Output of a DFT surrogate for known or invented materials (not calculations).

formula	symmetry	theory	mean phonon frequency [1/cm]
trigonal ScGa2RhO6	P3m1, No. 156	ML-r²SCAN	389
orthorhombic RbNdHgTe3	Cmcm, No. 63	ML-r2SCAN+rVV10	82
monoclinic ScSbO4	P21/c, No. 14	ML-r²SCAN	395
SrIrO3	Pnma	ML-r²SCAN	297
rhombohedral Pr6Lu2Pb4WO19	R-3, No. 148	ML-r²SCAN	270
orthorhombic silver thiophosphate (Ag3PS4)	Pmn21, No. 31	ML-r²SCAN	198
rhombohedral La2GaAlO6	R-3, No. 148	ML-r2SCAN+U	344
monoclinic ScGa2AlO6	C2/c, No. 15	ML-r²SCAN	412
orthorhombic VAgB	Pnma, No. 62	ML-r²SCAN	308
MgNi4Mo3O10	Pm	ML-r2SCAN+U	359
rhombohedral Ni3AuSi6	R-3m, No. 166	ML-r²SCAN	265
Cs4GaSn2SbTe10	P-1	ML-r2SCAN+rVV10	87
Y2ScAlV2O11	R-3	ML-r2SCAN+U	392
hexagonal Sc2O2Se	P63/mmc, No. 194	ML-r²SCAN	305
hexagonal LaSc2Ga6	P6/mmm, No. 191	ML-r²SCAN	148
Mg4Te3Se	P-4m2	ML-r²SCAN	165
monoclinic K2Li2P2O7	C2/c, No. 15	ML-r²SCAN	456
hexagonal Th2CaP	P63/mmc, No. 194	ML-r²SCAN	133
trigonal Ti3Pt2FeO9	P-3m1, No. 164	ML-r2SCAN+U	353
tetragonal Ti2NiLuO6	I4/m, No. 87	ML-r2SCAN+U	350
Sc2WO6	I41/acd	ML-r²SCAN	381
monoclinic Ta3NbAg4O16	Cm, No. 8	ML-r²SCAN	354
monoclinic Ca2CrAsO6	P21/m, No. 11	ML-r2SCAN+U	371
rhombohedral Y2SnSe	R-3m, No. 166	ML-r²SCAN	129
monoclinic BeCd3S4	P21, No. 4	ML-r2SCAN+rVV10	224
SrBiGaO4	P21/m	ML-r²SCAN	295
orthorhombic Ca3IrO6	Ama2, No. 40	ML-r²SCAN	334
triclinic C17H19N	P-1, No. 2	ML-r2SCAN+rVV10	1122
rhombohedral KPb2InBr6	R3, No. 146	ML-r2SCAN+rVV10	77
orthorhombic Zr3Al4Si4	Immm, No. 71	ML-r²SCAN	247
tetragonal NaFeSe2	I-42d, No. 122	ML-r²SCAN	151
rhombohedral Ba2SrC6O6N6	R-3, No. 148	ML-r²SCAN	631